Surrogate-model predictions

1. SrPd2(100)/SrHCl(001) interface: ML-r²SCAN+rVV10 (remark: this method failed a lab check: work of separation) work of separation 0.6 J/m²
2. Pnnm RuAs2(010) on P-3m1 MgO2H2(0001): ML-r²SCAN+rVV10 work of separation 0.33 J/m²